Output of a DFT surrogate for known or invented materials (not simulated directly):

crystal & space group & system & functional & remark & result \\
\hline
Ta2Ni(110)/AlGaAs2(100) [zincblende (110)] stack & - & - & ML-r2SCAN+rVV10 with HSE06 band edges & this method failed a lab check & n-type barrier height 0.94 eV \\
CrNbI6(112) & #139 & from the bulk band edges & ML-DFT-HSE06 & - & E_vac − E_VBM 5.81 eV \\
hexagonal C(0001)/rhombohedral InSe(0001) stack & - & - & ML-r2SCAN+rVV10 with HSE06 band edges & this method failed a lab check & n-type barrier height -0.01 eV \\
Zn0.0625Cd0.9375Se/In0.3125Al0.6875As0.875P0.125 heterojunction, pseudomorphic on Zn0.125Cd0.875Se(001) & - & - & ML-HSE06+SOC & this method failed a lab check & conduction band offset of In0.3125Al0.6875As0.875P0.125 with respect to Zn0.0625Cd0.9375Se 0.81 eV \\
Ba3PdAl4(HAsO4)4(AsO4)4·8H2O & #1 & - & ML-DFT-r2SCAN & - & bulk modulus B0 48.1 GPa \\
ordered AlAs0.5P0.5 & #115 & Gd on the Al site (Gd_Al) & ML-DFT-HSE06 & further charges may be stable; 4f levels left out & E(+/0) - E_VBM 0.01 eV \\
Ti11IrB24 & R-3m & - & ML-DFT-r2SCAN & - & G-modulus 245 GPa \\
Os2TiGe(100) & #225 & - & ML-RPBE & - & DFT-RPBE adsorption energy E_ads of H -0.69 eV \\
NiZr2S4 & #227 & - & ML-DFT-r2SCAN & - & intraband plasma frequency 0.96 eV \\
ScGa2S4 & #166 & neutral S-site vacancy (V_S), S-rich limit & ML-DFT-r2SCAN & - & formation enthalpy 2.45 eV \\
C7H14As2O4 & P-1 & H vacancy & ML-DFT-HSE06 & further charges may be stable & E(0/-) - E_VBM 3.91 eV \\
TmNi4Ge & #65 & - & ML-DFT-r2SCAN & - & intraband plasma frequency 4.41 eV \\
double-layer SiTe2 & - & - & ML-r2SCAN+rVV10 & this method failed a lab check & interfacial work of separation 0.296 J/m2 \\
Ba2CuO3 & #2 & migration of the O vacancy, ion charge: -2, path: the easiest & ML-r2SCAN on a learned potential's paths & - & diffusion barrier 1.02 eV \\
Pm-3m TmIn3(100) on P-4m2 InGaSb2(100) [zincblende (110)] & - & - & ML-r2SCAN+rVV10 with HSE06 band edges & this method failed a lab check; 4f levels left out & n-type barrier height -0.02 eV \\
Li3Sb(111) deposited on hexagonal NbO2(0001) & - & - & ML-r2SCAN+rVV10 with HSE06 band edges & - & valence band offset of Li3Sb with respect to NbO2 1.03 eV \\
glassy As0.4In0.34Te0.26 & - & - & ML-DFT-r2SCAN & a learned potential made the glass & static dielectric constant 23.9 \\
amorphous Sb35Ge22S43 & - & - & ML-r2SCAN+rVV10 & a learned potential made the glass & elastic modulus 27.4 GPa \\
Ba4Pd3Sc & #25 & - & ML-DFT-r2SCAN & - & G-modulus 9.5 GPa \\
Ba2PbO3(CN2) & #189 & - & ML-PBE0 & - & static dielectric constant 15.8 \\
amorphous Ge9Sb5S86 & - & - & an ML model of a learned potential & - & density 2.35 g/cm³ \\
dirubidium selenide & #225 & - & ML-DFT-HSE06 & - & predicted band gap 2.71 eV \\
BaZnVF6 & #163 & 300 K & ML-r2SCAN+U & - & isotopically pure lattice thermal conductivity 2.01 W/m·K \\
Ca6HfO8 & #225 & Nb on the Hf site (Nb_Hf), at the chemical potential limit most favorable to the defect & ML-r2SCAN with HSE06 band edges & further charges may be stable & midgap formation energy -0.23 eV \\